ML-r2SCAN with hybrid band edges predicts that the a-Si0.5Y0.5O1.5N0.17/SiGe3 heterojunction (remark: a learned potential made the glass; this method failed a lab check) has a conduction band offset Ec(Si0.5Y0.5O1.5N0.17) − Ec(SiGe3) of 2.82 eV.
ML-r2SCAN with hybrid band edges predicts that amorphous Al0.9Y0.1O1.5 on AlGaAs2 (remark: a learned potential made the glass; this method failed a lab check) has a conduction band offset Ec(Al0.9Y0.1O1.5) − Ec(AlGaAs2) of 1.39 eV.
ML-r2SCAN with hybrid band edges predicts that amorphous Si0.5Zr0.5O1.71N0.19 on 4H-SiC (remark: a learned potential made the glass; this method failed a lab check) has a conduction band offset Ec(Si0.5Zr0.5O1.71N0.19) − Ec(4H-SiC) of 1.17 eV.
ML-r2SCAN with hybrid band edges predicts that the a-Ra0.6Nd0.4O1.2/GaN heterojunction (remark: a learned potential made the glass; this method failed a lab check; 4f levels left out) has a conduction band offset Ec(Ra0.6Nd0.4O1.2) − Ec(GaN) of 0.91 eV.
ML-r2SCAN with hybrid band edges gives the a-Hf0.7In0.3O1.13N0.48/GaN heterojunction (remark: a learned potential made the glass; this method failed a lab check) a conduction band offset Ec(Hf0.7In0.3O1.13N0.48) − Ec(GaN) of 0.13 eV.
ML-r2SCAN with hybrid band edges predicts that the a-Al0.9Si0.1O1.55/MoTe2 monolayer heterojunction (remark: a learned potential made the glass; this method failed a lab check) has a conduction band offset Ec(Al0.9Si0.1O1.55) − Ec(MoTe2) of 1.54 eV.
ML-r2SCAN with hybrid band edges predicts that the a-Ga2O3/GaN heterojunction (remark: a learned potential made the glass; this method failed a lab check) has a conduction band offset Ec(Ga2O3) − Ec(GaN) of 0.35 eV.
ML-r2SCAN with hybrid band edges predicts that the a-Ta0.6Al0.4O2.1/Si heterojunction (remark: a learned potential made the glass; this method failed a lab check) has a conduction band offset Ec(Ta0.6Al0.4O2.1) − Ec(Si) of 0.85 eV.